ML estimates for known or invented materials (not calculations):

With ML-DFT-r2SCAN, we obtain for SiPd2Au8 [C2/m] a plasma frequency ω$_{p}$ of 5.42 eV.
With ML-DFT-r2SCAN, we obtain for Sc$_{3}$Pd$_{2}$Si$_{4}$ [P$\bar{6}$] a plasma frequency ω$_{p}$ of 2.53 eV.